Estimated by a model fitted to DFT

- orthorhombic CoGe<sub>2</sub>(111) on top of tetragonal Cr<sub>5</sub>B<sub>3</sub>(001): ML-estimated r2SCAN+rVV10 interface separation energy 4.68 J m⁻²
- cubic LaN(100) on top of layered perovskite Ca<sub>3</sub>Ti<sub>2</sub>O<sub>7</sub>(100): ML-estimated r2SCAN+rVV10 interface separation energy 1.97 J m⁻²
- hexagonal Sc<sub>5</sub>Ge<sub>3</sub>(0001) on top of face-centered cubic Al(100): ML-estimated r2SCAN+rVV10 interface separation energy 2.32 J m⁻²
- B2 HoHg(100) on top of rhombohedral Ni<sub>3</sub>Se<sub>2</sub>(10-11): ML-estimated r2SCAN+rVV10 interface separation energy 2.76 J m⁻²
- body-centered cubic Mo(110) on top of orthorhombic TlF(100): ML-estimated r2SCAN+rVV10 (remark: this method failed a lab check: work of separation) interface separation energy 0.82 J m⁻²
- hexagonal MoP(10-10) on top of cubic MgTe<sub>2</sub>(100): ML-estimated r2SCAN+rVV10 (remark: this method failed a lab check: work of separation) interface separation energy 0.83 J m⁻²
- film of Ni(001) on HfO<sub>2</sub>(100) (polar orthorhombic hafnia type): ML-estimated r2SCAN+rVV10 (remark: this method failed a lab check: a work of adhesion's change between two substrates) work of interfacial separation per unit area 1.79 J m⁻²
- cubic CoAl(110) on top of hexagonal Cr<sub>2</sub>AlC(0001): ML-estimated r2SCAN+rVV10 interface separation energy 4.97 J m⁻²
- cubic SrS(100) on top of cubic FeSi(100): ML-estimated r2SCAN+rVV10 interface separation energy 1.67 J m⁻²
- monoclinic Pt<sub>3</sub>Si(10-1) on top of hexagonal CrSi<sub>2</sub>(10-10): ML-estimated r2SCAN+rVV10 (remark: this method failed a lab check: work of separation) interface separation energy 3.91 J m⁻²
- film of SiO2(100) [P4_32_12] on RbLaS2(0001): ML-estimated r2SCAN+rVV10 interface separation energy 0.51 J m⁻²
- tetragonal La<sub>2</sub>Pd<sub>2</sub>O<sub>5</sub>(100) on top of tetragonal SrMoO<sub>4</sub>(101): ML-estimated r2SCAN+rVV10 interface separation energy 1.25 J m⁻²
- tetragonal WSi<sub>2</sub>(110) on top of hexagonal MnAs(10-10): ML-estimated r2SCAN+rVV10 interface separation energy 1.98 J m⁻²
- P63/mmc InGaO3(0001) on I41/a BaMoO4(001): ML-estimated r2SCAN+rVV10 interface separation energy 0.54 J m⁻²
- P4/mmm TiAlN2(110) [rock salt (100)] on F-43m CdS(110): ML-estimated r2SCAN+rVV10 (remark: this method failed a lab check: work of separation) interface separation energy 0.74 J m⁻²
- tetragonal CoSn<sub>2</sub>(100) on top of orthorhombic TiGe<sub>2</sub>(111): ML-estimated r2SCAN+rVV10 interface separation energy 1.6 J m⁻²
- cubic LaZn(110) on top of rhombohedral PdCoO<sub>2</sub>(01-12): ML-estimated r2SCAN+rVV10 interface separation energy 2.93 J m⁻²
- tetragonal Ga<sub>2</sub>AsP(100) [zincblende (110)] on top of orthorhombic Au<sub>2</sub>O<sub>3</sub>(110): ML-estimated r2SCAN+rVV10 interface separation energy 3.38 J m⁻²
- F-43m BN(110) on Fdd2 PdF4(110): ML-estimated r2SCAN+rVV10 interface separation energy 1.05 J m⁻²
- P21/c As2Se3(010) on I-42d AgInSe2(110): ML-estimated r2SCAN+rVV10 interface separation energy 0.31 J m⁻²
- P4/mmm MnAl(001) on P-4m2 InGaP2(100) [zincblende (110)]: ML-estimated r2SCAN+rVV10 (remark: this method failed a lab check: work of separation) interface separation energy 2.36 J m⁻²
- orthorhombic CrB(010) on top of face-centered cubic Al(100): ML-estimated r2SCAN+rVV10 interface separation energy 5.08 J m⁻²
- post-perovskite CaPtO<sub>3</sub>(010) on top of orthorhombic Cu<sub>3</sub>AsS<sub>4</sub>(110): ML-estimated r2SCAN+rVV10 interface separation energy 1.19 J m⁻²
- Pmmn Cu3Al(100) on Pm-3m YMg(100): ML-estimated r2SCAN+rVV10 interface separation energy 2.49 J m⁻²
- NaCl-type LiI(111) on top of trigonal InSiTe<sub>3</sub>(0001): ML-estimated r2SCAN+rVV10 interface separation energy 0.34 J m⁻²
- F-43m TiCoSb(110) on Pm-3m TlBr(100): ML-estimated r2SCAN+rVV10 interface separation energy 0.64 J m⁻²
- hexagonal AlN(10-10) on top of cotunnite-type BaH<sub>2</sub>(001): ML-estimated r2SCAN+rVV10 interface separation energy 1.28 J m⁻²
- orthorhombic BaPd(010) on top of cubic HfRu(100): ML-estimated r2SCAN+rVV10 interface separation energy 2.38 J m⁻²
- cubic ZrRu(100) on top of orthorhombic ZrGe<sub>2</sub>(010): ML-estimated r2SCAN+rVV10 interface separation energy 3.9 J m⁻²
- tetragonal MoO<sub>2</sub>(001) on top of tetragonal Ba<sub>2</sub>OTe(001): ML-estimated r2SCAN+rVV10 (remark: this method failed a lab check: work of separation) interface separation energy 1.23 J m⁻²
- face-centered cubic Pd(111) on top of cubic LaNi<sub>2</sub>(111): ML-estimated r2SCAN+rVV10 interface separation energy 3.67 J m⁻²
- cubic InAs(110) on top of rhombohedral Ba<sub>2</sub>PCl(10-14): ML-estimated r2SCAN+rVV10 interface separation energy 0.61 J m⁻²